1. Sb(0001) on WO3(−101) (monoclinic tungsten trioxide structure): ML-r2SCAN+rVV10 (remark: this method failed a lab check) W_sep 0.35 J/m^2
2. Cu(001) on Ta2C(01−12) (anti-CdI2 structure): ML-r2SCAN+rVV10 (remark: this method failed a lab check) W_sep 3.53 J/m^2
3. Fe(110) on B-ended TaB2(0001) (aluminium diboride structure): ML-r2SCAN+rVV10 (remark: this method failed a lab check) W_sep 4.56 J/m^2
4. Ta(110) on BeAl2O4(100) (olivine structure): ML-r2SCAN+rVV10 (remark: this method failed a lab check) W_sep 2.05 J/m^2
5. TiO₂(101) (anatase structure)/Pt(001) interface: ML-r2SCAN+rVV10 (remark: this method failed a lab check) W_sep 1.01 J/m^2
6. ZrO₂(−111) (baddeleyite structure)/Mo(110) interface: ML-r2SCAN+rVV10 (remark: this method failed a lab check) W_sep 1.85 J/m^2
7. Co-terminated CoSi(111) (FeSi type)/Ir(001) interface: ML-r2SCAN+rVV10 (remark: this method failed a lab check) W_sep 4.73 J/m^2
8. Tl(0001) on BaO(110) (rock salt structure): ML-r2SCAN+rVV10 (remark: this method failed a lab check) W_sep 0.80 J/m^2
9. Pt3Sn(111) on Sr2TiO4(001) (K2NiF4 structure): ML-r2SCAN+rVV10 (remark: this method failed a lab check) W_sep 1.12 J/m^2
10. Sb(0001) on SrF2(110) (fluorite structure): ML-r2SCAN+rVV10 (remark: this method failed a lab check) W_sep 0.23 J/m^2
11. CuAu(101) on HfO2(100) (polar orthorhombic hafnia structure): ML-r2SCAN+rVV10 (remark: this method failed a lab check) W_sep 0.86 J/m^2
12. Mo-terminated MoB₂(0001) (rhombohedral MoB₂ type)/Sb(0001) interface: ML-r2SCAN+rVV10 (remark: this method failed a lab check) W_sep 2.06 J/m^2
13. GeO₂(0001) (quartz structure)/V(110) interface: ML-r2SCAN+rVV10 (remark: this method failed a lab check) W_sep 3.55 J/m^2
14. Y-terminated YB₂(11−21) (aluminium diboride type)/Ag(111) interface: ML-r2SCAN+rVV10 (remark: this method failed a lab check) W_sep 1.89 J/m^2
15. SrO(110) (rock salt type)/In(101) interface: ML-r2SCAN+rVV10 (remark: this method failed a lab check) W_sep 1.27 J/m^2
16. Mo(110) on Mo-ended MoB2(0001) (rhombohedral MoB2 structure): ML-r2SCAN+rVV10 (remark: this method failed a lab check) W_sep 5.64 J/m^2